Machine-learning estimates, not calculations

formula, functional, remark, result
I4/mmm MoSi2(101) on Im-3m K(110), estimated r2SCAN+rVV10, -, interface separation energy 1.24 J/m²
HfTe2 (0001) [P-3m1]/Ge (100) [Fd-3m] stack, estimated r2SCAN+rVV10, this method failed a lab check: work of separation, interface separation energy 0.46 J/m²
SrSn2As2 (0001) [R-3m]/ZrSi2 (021) [Cmcm] stack, estimated r2SCAN+rVV10, -, interface separation energy 0.91 J/m²
YH2 (111) [Fm-3m]/NaInS2 (10-11) [R-3m] stack, estimated r2SCAN+rVV10, this method failed a lab check: work of separation, interface separation energy 1.02 J/m²
MgBr2 (0001) [P-3m1]/RbDyO2 (10-14) [R-3m] stack, estimated r2SCAN+rVV10, -, interface separation energy 0.28 J/m²
TiSi2 (001) [Cmcm]/BaNb7O9 (001) [P4/mmm] stack, estimated r2SCAN+rVV10, -, interface separation energy 1.28 J/m²
CoSi (110) [P2_13]/LaNi2 (110) [Fd-3m] stack, estimated r2SCAN+rVV10, -, interface separation energy 3.45 J/m²
Ir2P (110) [Fm-3m]/MnSe (100) [Fm-3m] stack, estimated r2SCAN+rVV10, this method failed a lab check: work of separation, interface separation energy 1.63 J/m²
ZrRh3 (111) [Pm-3m]/ScAl3 (100) [Pm-3m] stack, estimated r2SCAN+rVV10, -, interface separation energy 4.42 J/m²
I4/mmm K2MgH4(001) on I41/amd ScPO4(110), estimated r2SCAN+rVV10, -, interface separation energy 0.35 J/m²
NbC (100) [Fm-3m]/NaYS2 (10-11) [R-3m] stack, estimated r2SCAN+rVV10, this method failed a lab check: work of separation, interface separation energy 0.47 J/m²
AlAs (110) [F-43m]/LaGaO3 (001) [Pnma] stack, estimated r2SCAN+rVV10, -, interface separation energy 2 J/m²
Fm-3m MgS(100) on Fm-3m Ar(100), estimated r2SCAN+rVV10, -, interface separation energy 0.16 J/m²
TbZn (110) [Pm-3m]/Pt6Si5 (001) [P2_1/m] stack, estimated r2SCAN+rVV10, -, interface separation energy 3.26 J/m²
Li(110) on Ta-ended TaN(0001) (tungsten carbide structure), estimated r2SCAN+rVV10, "this method has passed no lab check, and failed one on pairs that react", work of interfacial separation per unit area 2.66 J/m²
Pt3Ge (101) [I4/mcm]/BaO (100) [Fm-3m] stack, estimated r2SCAN+rVV10, this method failed a lab check: work of separation, interface separation energy 1.19 J/m²